Values estimated by a neural network for known or invented materials (not calculations):

With ML-r2SCAN, we obtain for MoB2O6(021) (P222_1) an ionization potential (IP) of 8.3 eV. With ML-r2SCAN+rVV10, we obtain for BiSnSe3(0001) (P-31m) an ionization potential (IP) of 5.7 eV. With ML-r2SCAN+rVV10, we obtain for Na3Sc2IrO6(105) (C2/m) an ionization potential (IP) of 3.4 eV. Calculations on the (10-11) surface of germanium disulphide (GeS2) (P-3m1) with ML-r2SCAN yield an ionization potential (IP) of 6.4 eV.